Estimates, from a fitted model

# ML-estimated stiffness coefficient C11 [GPa]; ML-estimated incompressibility [GPa]; ML-estimated mean atomic volume [Å³/atom]; ML-estimated coefficient of thermal conductivity [W/(m K)]
ordered K0.5Rb0.5F | 62, 30.1, 20.6, 2.1
Rb3Sb2Cl9 | 25, 14.7, 31.8, 0.50
TbNi2B2C3 | 340, 188, 9.83, 21
CsBaF3 (Pm-3m) | 68, 37.0, 23.4, 1.5
Co0.11Ni0.89 | 270, 191, 10.92, 140
YbAl | 90, 52, 24.2, 21
CeMg4Ge12 | 110, 62, 20.6, 11
RbSrI3 | 27, 13.5, 45.3, 0.62
Sb6.49Te0.51Mo3 | 180, 112, 22.2, 4.0
HfMnSe2O5F8 | 53, 25.6, 14.87, 1.3
Pb3MgSb2O9 (Pm-3m) | 170, 111, 13.26, 2.0
Sr(BrO3)2 | 56, 31.9, 16.37, 1.6
Ta0.15Ir0.85 | 573, 338, 14.54, 56
SrNbO2P | 210, 107, 15.98, 3.5
Tl2SeBr6 | 26, 19.3, 31.3, 0.47
CsK6Se3Br19 | 22, 15.3, 32.3, 0.51